ML estimates for materials that may not exist (not calculations):

## Li4NiN2 (space group No. 25)
ML-DFT (r2SCAN) results
energy of the lowest non-ferromagnetic order relative to the ferromagnetic state: -15 meV per magnetic atom

## NaSmAlMoO6 (space group P4/nmm)
ML-hybrid DFT (HSE06) results
remark: 4f moments left out
energy of the lowest non-ferromagnetic order relative to the ferromagnetic state: -7 meV per magnetic atom

## SrMnAl2O6 (space group Cmcm)
ML-r2SCAN+U results
energy of the lowest non-ferromagnetic order relative to the ferromagnetic state: -3 meV per magnetic atom

## MnFeO(SeO3) (space group No. 4)
ML-r2SCAN+U+rVV10 results
energy of the lowest non-ferromagnetic order relative to the ferromagnetic state: -165 meV per magnetic atom

## AuCo4Al (space group F-43m)
ML-DFT (r2SCAN) results
energy of the lowest non-ferromagnetic order relative to the ferromagnetic state: 69 meV per magnetic atom

## Ag6CuPt3 (space group No. 11)
ML-DFT (r2SCAN) results
energy of the lowest non-ferromagnetic order relative to the ferromagnetic state: -1 meV per magnetic atom

## Mn5As3 (space group No. 193)
ML-DFT (r2SCAN) results
energy of the lowest non-ferromagnetic order relative to the ferromagnetic state: -28 meV per magnetic atom

## ZnMnAl2S6 (space group No. 63)
ML-r2SCAN+U results
energy of the lowest non-ferromagnetic order relative to the ferromagnetic state: -4 meV per magnetic atom

## Hf4Nb3VS4N4 (space group P4mm)
ML-DFT (r2SCAN) results
energy of the lowest non-ferromagnetic order relative to the ferromagnetic state: -20 meV per magnetic atom

## La4Gd2Hf3Ge2PbO21 (space group No. 2)
ML-DFT (r2SCAN) results
energy of the lowest non-ferromagnetic order relative to the ferromagnetic state: 0 meV per magnetic atom

## Ca3Fe2Se8 (space group R-3c)
ML-DFT (r2SCAN) results
energy of the lowest non-ferromagnetic order relative to the ferromagnetic state: -64 meV per magnetic atom

## NiH10V4O16 (space group P-1)
ML-r2SCAN+U+rVV10 results
energy of the lowest non-ferromagnetic order relative to the ferromagnetic state: 0 meV per magnetic atom